Estimated by a model fitted to DFT

With ML-predicted r2SCAN+rVV10, we obtain for TlF(100) [Pbcm] with an InGaN$_{2}$(010) [Pmc2$_{1}$] [wurtzite (10-10)] overlayer an ideal work of separation (W$_{sep}$) of 0.6 J/m².
Calculations on NiAl(111) [Pm$\bar{3}$m] with an AcH$_{2}$(111) [Fm$\bar{3}$m] overlayer with ML-predicted r2SCAN+rVV10 yield an ideal work of separation (W$_{sep}$) of 2.9 J/m².
Calculations on MoO$_{2}$(010) [P2$_{1}$/c] with a NbSb$_{2}$(10$\bar{1}$) [C2/m] overlayer with ML-predicted r2SCAN+rVV10 yield an ideal work of separation (W$_{sep}$) of 0.7 J/m².
With ML-predicted r2SCAN+rVV10, we obtain for TaSi$_{2}$(0001) [P6$_{4}$22] with a TiSi$_{2}$(001) [Fddd] overlayer an ideal work of separation (W$_{sep}$) of 5 J/m².
With ML-predicted r2SCAN+rVV10, we obtain for the Pt(111)–Si-terminated W$_{5}$Si$_{3}$(110) interface (remark: this method has passed no lab check, and failed one on pairs that react) a separation work of 4.3 J/m².
With ML-predicted r2SCAN+rVV10, we obtain for P-6m2 TaN(10-10) on I4/mmm SnF4(001) (remark: this method failed a lab check: work of separation) an ideal work of separation (W$_{sep}$) of 0.5 J/m².
With ML-predicted r2SCAN+rVV10, we obtain for Fm-3m YB12(110) on Pm-3m NdCd(110) an ideal work of separation (W$_{sep}$) of 3.2 J/m².
Calculations on RuB$_{2}$(110) [Pmmn] with a V$_{3}$Si(110) [Pm$\bar{3}$n] overlayer with ML-predicted r2SCAN+rVV10 yield an ideal work of separation (W$_{sep}$) of 4.8 J/m².
Calculations on V$_{2}$AlC(0001) [P6$_{3}$/mmc] with a Hf$_{5}$Ge$_{3}$(0001) [P6$_{3}$/mcm] overlayer with ML-predicted r2SCAN+rVV10 yield an ideal work of separation (W$_{sep}$) of 4.3 J/m².
With ML-predicted r2SCAN+rVV10, we obtain for Tm(0001) [P6$_{3}$/mmc] with a Ta$_{5}$N$_{6}$(0001) [P6$_{3}$/mcm] overlayer an ideal work of separation (W$_{sep}$) of 3.3 J/m².
Calculations on P6/mmm LaZn5(10-10) on Fm-3m NaBr(100) with ML-predicted r2SCAN+rVV10 (remark: this method failed a lab check: work of separation) yield an ideal work of separation (W$_{sep}$) of 0.6 J/m².
Calculations on Pt$_{2}$B(10$\bar{1}$0) [P6$_{3}$/mmc] with a CoSn(0001) [P6/mmm] overlayer with ML-predicted r2SCAN+rVV10 yield an ideal work of separation (W$_{sep}$) of 3.9 J/m².
With ML-predicted r2SCAN+rVV10, we obtain for Ag(100) [Fm$\bar{3}$m] with a SrNbO$_{3}$(101) [Pnma] overlayer an ideal work of separation (W$_{sep}$) of 1.4 J/m².
Calculations on Hf$_{2}$Ge(101) [I4/mcm] with a Hf$_{3}$AlN(010) [Cmcm] overlayer with ML-predicted r2SCAN+rVV10 yield an ideal work of separation (W$_{sep}$) of 3.9 J/m².
With ML-predicted r2SCAN+rVV10, we obtain for LaGa$_{2}$(0001) [P6/mmm] with a V$_{2}$AlC(0001) [P6$_{3}$/mmc] overlayer an ideal work of separation (W$_{sep}$) of 3.9 J/m².
Calculations on Al$_{2}$O$_{3}$(11$\bar{2}$3) [R$\bar{3}$c] with a TmMg(100) [Pm$\bar{3}$m] overlayer with ML-predicted r2SCAN+rVV10 (remark: this method failed a lab check: work of separation) yield an ideal work of separation (W$_{sep}$) of 2.5 J/m².